Machine-learning estimates, not calculations

m-ZrO2, Ag_Zr-Li_Zr complex by ML-estimated HSE06 (remark: shallow levels aren't counted) => ε(-5/-6) measured down from the conduction band edge 2.48 eV